* InAsSe3 (space group Cmc21), at 300 K: ML-r²SCAN isotopically pure κph 1.49 W m-1 K-1
* rhombohedral Li₃SbSe₄ (space group R3̄c): ML-r2SCAN+rVV10 Tr(κL)/3 of the isotopically pure material at 300 K (BTE, r2SCAN functional) 1.04 W m-1 K-1
* Ba2Y3Sc12Mn6Cu3S32 (space group C2): ML-r2SCAN+rVV10 Tr(κL)/3 of the isotopically pure material at 300 K (BTE, r2SCAN functional) 1.35 W m-1 K-1
* monoclinic AcMg₆IO₉ (space group P2₁/m), at 300 K: ML-r²SCAN isotopically pure κph 4.2 W m-1 K-1
* orthorhombic Ag₂CdGeTeS₃ (space group Pmn2₁), temperature: 300: ML-r²SCAN Tr(κL)/3 of the isotopically pure material at 300 K (BTE, r2SCAN functional) 0.58 W m-1 K-1
* TaC2O6 (space group Imma): ML-r²SCAN Tr(κL)/3 of the isotopically pure material at 300 K (BTE, r2SCAN functional) 2.52 W m-1 K-1
* Zr2WO6 (space group P-1), at 300 K: ML-r2SCAN+U isotopically pure κph 18.6 W m-1 K-1
* cubic Sr₃BeRu₂O₉ (space group Im3̄m), at 300 K: ML-r²SCAN isotopically pure κph 5.2 W m-1 K-1
* monoclinic ThAs₂O₇ (space group P2₁/c), at 300 K: ML-r²SCAN isotopically pure κph 1.20 W m-1 K-1
* hexagonal InTlO₂ (space group P6₃/mmc): ML-r²SCAN Tr(κL)/3 of the isotopically pure material at 300 K (BTE, r2SCAN functional) 5.9 W m-1 K-1
* monoclinic Hg₂ZnS₃ (space group Cc): ML-r²SCAN Tr(κL)/3 of the isotopically pure material at 300 K (BTE, r2SCAN functional) 0.65 W m-1 K-1
* orthorhombic KRbGeO₃ (space group Pna2₁), at 300 K: ML-r²SCAN isotopically pure κph 0.93 W m-1 K-1
* monoclinic AgInSeS (space group Cc), at 300 K: ML-r2SCAN+rVV10 isotopically pure κph 0.57 W m-1 K-1
* AlZn3CdAs3P2 (space group P1): ML-r2SCAN+rVV10 Tr(κL)/3 of the isotopically pure material at 300 K (BTE, r2SCAN functional) 3.5 W m-1 K-1
* monoclinic NdNi(MoO₄)(OH)₃ (space group C2), at 300 K: ML-r2SCAN+U isotopically pure κph 2.53 W m-1 K-1
* monoclinic LaPtNbO₆ (space group P2₁/c), at 300 K: ML-r²SCAN isotopically pure κph 3.7 W m-1 K-1